Calculated results with some random noise added

When Mg on the Si site beside B in place of one C atom in 4H-SiC (P63mc) is calculated with approximate HSE06 (remark: B_C–Mg_Si can rearrange into a lower defect), the energy lowering upon pairing, B_C(-1) + Mg_Si(-1) → B_C–Mg_Si(-2) is 0.13 eV.
We ran approximate HSE06 on interstitial H immediately neighbouring substitutional Y on the Zr site in monoclinic ZrO2 and found that its fixed-charge binding energy (q = +1) is 0.01 eV.